Estimates, from a fitted model

# ML-estimated static dielectric constant ε(0)
FeCrF6 is 7.0
SrZn2Si2O7 is 8.4
YbCd12FeTe9Se6 is 11.7